{"compound": "LaMoN3", "space_group": "Pna21", "method": "ML-r²SCAN", "remark": "without LO-TO splitting", "highest optical phonon frequency at Γ [cm^-1]": 931}
{"compound": "Al2O3 covered by Ir3Sb", "method": "ML-r²SCAN", "remark": "a learned potential made the glass", "unrelaxed work of adhesion [J/m²]": 0.4}
{"compound": "Ga0.5625In0.4375As/GaAs interface grown on InP(001)", "method": "ML-HSE06 + SOC", "remark": "this method failed a lab check", "conduction band offset E_c(GaAs) − E_c(In0.4375Ga0.5625As) [eV]": 0.2}
{"compound": "Ge2N3Pt7Se5", "space_group": "I-4m2", "method": "ML-r2SCAN+rVV10", "E_f [eV per atom]": -0.2}
{"compound": "CrNa4O5", "space_group": "P1", "system": "(03-1)-oriented surface, from the bulk band edges", "method": "ML-HSE", "valence band maximum below the vacuum level [eV]": 5.3}
{"compound": "a-Mo0.61Au0.34Fe0.05", "method": "ML-r²SCAN", "remark": "a learned potential made the glass; the modulus is about 15% above a fully relaxed glass's", "Young's modulus [GPa]": 120}
{"compound": "H7Mg2Mn", "space_group": "P42nm", "method": "ML-r²SCAN", "electronic contribution to the dielectric constant from r2SCAN": 4.8}
{"compound": "2L-LaGeI", "method": "ML-r2SCAN+rVV10", "remark": "this method failed a lab check", "separation energy per unit area [J/m²]": 0.23}